A fitted model's guesses for materials that may not exist

Calculations on Mg3ScNi6P2 (space group Pnma) with ML-r2SCAN yield an imaginary part of the interband dielectric function at 1 eV of 37.1.

Calculations on TiWC (space group No. 14) with ML-r2SCAN yield an imaginary part of the interband dielectric function at 1 eV of 35.4.

Calculations on Mn<sub>2</sub>Ni<sub>9</sub>Al (space group No. 123) with ML-r2SCAN yield an imaginary part of the interband dielectric function at 1 eV of 34.7.

With ML-r²SCAN+rVV10, we obtain for Sr5La9Sn2As18 (space group I4/mmm) an imaginary part of the interband dielectric function at 1 eV of 11.0.

With ML-r2SCAN, we obtain for Ge<sub>2</sub>PdAg (space group No. 225) an imaginary part of the interband dielectric function at 1 eV of 40.3.

With ML-r2SCAN, we obtain for Ba<sub>2</sub>Ga<sub>3</sub>Si (space group No. 25) an imaginary part of the interband dielectric function at 1 eV of 12.6.

Calculations on MoPd3 (space group R-3m) with ML-r2SCAN yield an imaginary part of the interband dielectric function at 1 eV of 52.3.

Calculations on CaMg<sub>2</sub>Ge<sub>3</sub> (space group No. 65) with ML-r2SCAN yield an imaginary part of the interband dielectric function at 1 eV of 19.2.

With ML-r2SCAN, we obtain for Zr<sub>5</sub>V<sub>6</sub>S<sub>15</sub> (space group No. 71) an imaginary part of the interband dielectric function at 1 eV of 8.9.

With ML-r2SCAN, we obtain for Sc<sub>2</sub>Cu<sub>2</sub>P<sub>3</sub> (space group No. 12) an imaginary part of the interband dielectric function at 1 eV of 18.6.

Calculations on AcCu<sub>3</sub> (space group No. 166) with ML-r2SCAN yield an imaginary part of the interband dielectric function at 1 eV of 44.1.

Calculations on Y<sub>3</sub>Hf<sub>6</sub>Zr<sub>7</sub>Sc<sub>2</sub>Ru<sub>6</sub> (space group No. 65) with ML-r2SCAN yield an imaginary part of the interband dielectric function at 1 eV of 35.5.

Calculations on Ca3NiGa3B2 (space group P-62m) with ML-r2SCAN yield an imaginary part of the interband dielectric function at 1 eV of 26.3.

With ML-r2SCAN, we obtain for SrV2Rh3 (space group P4/mmm) an imaginary part of the interband dielectric function at 1 eV of 43.2.

With ML-r2SCAN, we obtain for Zr3InC (space group Cmcm) an imaginary part of the interband dielectric function at 1 eV of 17.2.

Calculations on Ra<sub>4</sub>Sr<sub>8</sub>Al<sub>9</sub>Sn<sub>3</sub> (space group No. 71) with ML-r2SCAN yield an imaginary part of the interband dielectric function at 1 eV of 19.2.